At the ML-r2SCAN+rVV10 level, amorphous germanium-tellurium-selenium (11 at.% Ge, 32 at.% Te and 57 at.% Se) (remark: a learned potential made the glass) shows a density of 4.80 g/cm3.
At the ML-r2SCAN+rVV10 level, amorphous K60Ge25Si15 oxide (remark: a learned potential made the glass) shows a density of 3.11 g/cm3.
At the ML-r2SCAN+rVV10 level, amorphous Ti₂₃.₁Al₅.₈Si₃.₄Ta₁.₇O₆₆ (remark: a learned potential made the glass) shows a density of 3.89 g/cm3.
According to ML-r2SCAN+rVV10, amorphous Al48Sn29As17Ga6 oxide (remark: a learned potential made the glass) has a density of 4.75 g/cm3.
At the ML-r2SCAN+rVV10 level, amorphous Zn₁₄.₈Li₁₃.₉Hf₁₁.₁Al₆.₅O₅₃.₇ (remark: a learned potential made the glass) shows a density of 5.75 g/cm3.
According to ML-r2SCAN+rVV10, non-crystalline (SiO<sub>2</sub>)<sub>0.964</sub>(Ta<sub>2</sub>O<sub>5</sub>)<sub>0.036</sub> (remark: a learned potential made the glass) has a density of 2.57 g/cm3.
At the ML-r2SCAN+rVV10 level, amorphous germanium-tellurium-selenium (55 at.% Ge, 7 at.% Te and 38 at.% Se) (remark: a learned potential made the glass) shows a density of 4.95 g/cm3.
According to ML-DFT (r2SCAN), amorphous molybdenum-zirconium (72 at.% Mo and 28 at.% Zr) (remark: a learned potential made the glass) has a density of 8.76 g/cm3.
According to ML-DFT (r2SCAN), amorphous cobalt-boron-phosphorus (78 at.% Co, 15 at.% B and 7 at.% P) (remark: a learned potential made the glass) has a density of 8.24 g/cm3.
According to ML-r2SCAN+rVV10, amorphous As57S32Se11 (remark: a learned potential made the glass) has a density of 3.80 g/cm3.
According to ML-r2SCAN+rVV10, amorphous Al₁₈.₃Zn₁₅.₈Ti₇.₅O₅₈.₃ (remark: a learned potential made the glass) has a density of 4.07 g/cm3.
At the ML-r2SCAN+rVV10 level, amorphous Sn₂₇.₉Mg₄.₂In₃.₂O₆₄.₇ (remark: a learned potential made the glass) shows a density of 6.34 g/cm3.
At the ML-r2SCAN+rVV10 level, amorphous indium-germanium-selenium (18 at.% In, 17 at.% Ge and 65 at.% Se) (remark: a learned potential made the glass) shows a density of 4.81 g/cm3.
At the ML-r2SCAN+rVV10 level, amorphous Al₂₄.₇Si₇Ta₃.₇Zr₁.₅O₆₃.₂ (remark: a learned potential made the glass) shows a density of 3.76 g/cm3.
At the ML-DFT (r2SCAN) level, amorphous cobalt-boron-phosphorus (49 at.% Co, 24 at.% B and 27 at.% P) (remark: a learned potential made the glass) shows a density of 6.56 g/cm3.
At the ML-r2SCAN+rVV10 level, amorphous Te81Ta19 oxide (remark: a learned potential made the glass) shows a density of 5.97 g/cm3.
At the ML-r2SCAN+rVV10 level, amorphous Ca₁₂.₈Ti₁₀.₅Si₁₀.₅Hf₃.₈O₆₂.₄ (remark: a learned potential made the glass) shows a density of 3.75 g/cm3.
According to ML-r2SCAN+rVV10, amorphous Sc₂₂.₅B₁₅.₈P₁.₂O₆₀.₅ (remark: a learned potential made the glass) has a density of 3.16 g/cm3.
According to ML-r2SCAN+rVV10, amorphous Zr₂₀.₁Y₈.₈Lu₄.₆Ta₁.₈O₆₄.₇ (remark: a learned potential made the glass) has a density of 6.08 g/cm3.
At the ML-r2SCAN+rVV10 level, amorphous germanium-antimony-selenium-sulfur (14 at.% Ge, 31 at.% Sb, 49 at.% Se and 6 at.% S) (remark: a learned potential made the glass) shows a density of 4.91 g/cm3.
According to ML-r2SCAN+rVV10, amorphous Fe14Nb33Se53 (remark: a learned potential made the glass) has a density of 5.89 g/cm3.
At the ML-r2SCAN+rVV10 level, amorphous Al₂₉.₇B₆Ge₂Ba₂.₄O₅₉.₉ (remark: a learned potential made the glass) shows a density of 3.30 g/cm3.
According to ML-r2SCAN+rVV10, amorphous Ta₁₉.₈Zr₆.₈Zn₃.₁Nb₁.₂O₆₉.₁ (remark: a learned potential made the glass) has a density of 7.03 g/cm3.
At the ML-r2SCAN+rVV10 level, amorphous indium-germanium-selenium (10 at.% In, 24 at.% Ge and 66 at.% Se) (remark: a learned potential made the glass) shows a density of 4.49 g/cm3.